Compound & Symmetry & Case & Functional & Remark & Result \\
\hline
ZnSbO3F & #71 & antimony–zinc anti-site defect pair, charge: 0 & ML-DFT-r2SCAN & - & energy cost of swapping two nearby atoms 1.73 eV \\
amorphous Al-P-La-O (cation ratio Al:P:La = 46:44:10) & - & - & ML-DFT-r2SCAN & a learned potential made the glass & static relative permittivity εr 6.87 \\
barium metaniobate & #162 & - & ML-DFT-r2SCAN & without LO-TO splitting & highest Γ-point phonon frequency 733 cm-1 \\
amorphous Si70Ga22Se8 oxide & - & - & ML-r²SCAN+rVV10 & a learned potential made the glass & formation energy -2.64 eV per atom \\
Ca4Ga2Si3Ge2Pd3 & #8 & - & ML-DFT-r2SCAN & - & shear modulus μ 42.5 GPa \\
stack of two Nb2CSe2 monolayers & - & - & ML-r²SCAN+rVV10 & this method failed a lab check & interlayer separation energy 0.386 J/m² \\
YZr10FeC6N3 & #162 & - & ML-DFT-r2SCAN & - & bulk modulus B 189 GPa \\
Fm-3m LiBr(100) on C2/c BiVO4(010) & - & - & ML-r²SCAN+rVV10 with HSE06 band edges & - & VBM of the film relative to the substrate 0.65 eV \\